MgTi$_{4}$N$_{5}$(112) slab [Immm] / ML-RPBE / adsorption energy of N by RPBE 1.06 eV
Ba3PtAs [P21/c], (110) surface / ML-r2SCAN / adsorption energy of CO by r2SCAN -1.32 eV
Ti$_{6}$CoSi(100) slab [Pm$\bar{3}$] / an ML model of the study of adsorption in HSE06+D4 (starting from r2SCAN's structures) / adsorption energy of H2O by HSE06+D4 -1.20 eV
CeZr$_{7}$O$_{16}$(001) slab [P$\bar{1}$] / ML-RPBE / adsorption energy of C by RPBE 4.50 eV
BaO(100) slab [Fm$\bar{3}$m] / an ML model of the study of adsorption in HSE06 (starting from r2SCAN's structures) / adsorption energy of F by HSE06 0.57 eV
NbGa$_{7}$OsAu$_{7}$(110) slab [Pm$\bar{3}$m] / an ML model of the study of adsorption in HSE06+D4 (starting from r2SCAN's structures) / adsorption energy of OH by HSE06+D4 -0.77 eV
Ba$_{2}$Au$_{3}$Zn$_{6}$(10$\bar{1}$0) slab [P$\bar{6}$2m] / ML-RPBE / adsorption energy of C by RPBE 3.66 eV
TcFe$_{14}$Co(111) slab [Cmmm] / an ML model of the study of adsorption in HSE06 (starting from r2SCAN's structures) / adsorption energy of H by HSE06 -0.86 eV
DyCrO$_{3}$(001) slab [Pnma] / ML-RPBE / adsorption energy of N by RPBE 0.88 eV
Ni$_{9}$AlB$_{8}$(001) slab [Cmcm] / an ML model of the study of adsorption in HSE06+D4 (starting from r2SCAN's structures) / adsorption energy of OH by HSE06+D4 -1.02 eV
RuIrF$_{6}$(10$\bar{1}$4) slab [R$\bar{3}$] / ML-RPBE / adsorption energy of O by RPBE 1.11 eV
Sr$_{2}$Ag$_{5}$Sn$_{3}$(010) slab [Ibam] / an ML model of the study of adsorption in HSE06+D4 (starting from r2SCAN's structures) / adsorption energy of H by HSE06+D4 -0.20 eV
CaZnN [P4/nmm], (201) surface / ML-RPBE / adsorption energy of S by RPBE -1.43 eV
Hf3Mo2O12 [Pbcn], (100) surface / ML-RPBE / adsorption energy of H by RPBE 0.53 eV
Mg3Zn4In3CoIr [Pm], (101) surface / an ML model of the study of adsorption in HSE06+D4 (starting from r2SCAN's structures) / adsorption energy of H by HSE06+D4 -0.65 eV
Na$_{3}$Mn$_{2}$NpSe$_{6}$(40$\bar{1}$) slab [C2/m] / ML-RPBE / adsorption energy of HCOO by RPBE -0.78 eV